Compound  Functional  Remark  Zero-frequency dielectric constant
amorphous Se73Zn16In11  ML-r2SCAN  a learned potential made the glass  14
amorphous Al2O3-Ta2O5-HfO2 (molar ratio 44.8:27.6:27.6)  ML-r2SCAN  a learned potential made the glass  13
amorphous HfO2-ZrO2-La2O3 (molar ratio 57.5:32:10.5)  ML-r2SCAN  a learned potential made the glass  22
amorphous Y2O3-WO3-Sc2O3 (molar ratio 53.2:38.7:8.1)  ML-r2SCAN  a learned potential made the glass  18
amorphous Si86Ba9Zr5 oxynitride with 60% N  ML-r2SCAN  a learned potential made the glass  9
amorphous Hf78La8Bi8Sc6 oxide  ML-r2SCAN  a learned potential made the glass  21
amorphous Al2O3-In2O3 (41 mol% In2O3, balance Al2O3)  ML-r2SCAN  a learned potential made the glass  12
amorphous Si49Te29Ge22  ML-r2SCAN  a learned potential made the glass  17